Values estimated by a neural network for possibly hypothetical materials.

crystal	space group	system	theory	remark	result
amorphous ZrO2-Al2O3-SiO2-MgO (20 mol% SiO2, 20 mol% MgO and 11.1 mol% Al2O3, balance ZrO2)	-	-	ML-r²SCAN+rVV10	a learned potential made the glass	dens. 4.14 g/cm3
La2CoNiSi4(015) surface	Amm2	-	ML-r2SCAN meta-GGA	-	surface formation energy 1.33 J/m2
amorphous Si0.48Y0.33Ta0.19OxNy (N/(N+O) = 0.34)	-	-	ML-r2SCAN meta-GGA	a learned potential made the glass	estimated band gap including tail states 2.93 eV
Sc8C2P3(20-1) surface	C2/m	-	ML-r2SCAN meta-GGA	-	work function Φ 3.76 eV
hexagonal ZnO(11-20) on rhombohedral MnTiO3(01-12), lattice match 2	-	-	ML-r²SCAN+rVV10 with HSE06 band edges	-	barrier height for holes going from ZnO to MnTiO3 -1.00 eV
ordered HgSe0.2S0.8	P3m1	-	ML-r²SCAN+rVV10	-	elastic shear modulus 12.8 GPa
Ca2U3Cu6Sn3Au14	Pmm2	-	ML-r2SCAN meta-GGA	-	electron-phonon resistivity at 300 K 54 μΩ·cm
Tm3In6Ga4Ag10Pd4(10-17) surface	R3m	-	an ML model of the study of adsorption in HSE06 (starting from r²SCAN's structures)	-	E_ads of OH (HSE06) -1.38 eV
CrBiS3	Pnma	at 300 K	ML-r²SCAN+rVV10	-	isotope-pure lattice thermal conductivity (LTC) 3.3 W/(m·K)
VCoAlB6	Pbam	-	ML-DFT (PBEsol)	-	estimated band gap 0.00 eV
Li4Fe3GaO8	P-4m2	at 300 K	ML-r²SCAN+U	-	isotope-pure lattice thermal conductivity (LTC) 8.4 W/(m·K)
amorphous Si0.42Sr0.39Hf0.19OxNy (N/(N+O) = 0.48)	-	-	ML-r²SCAN+rVV10	a learned potential made the glass	formation energy -2.34 eV/atom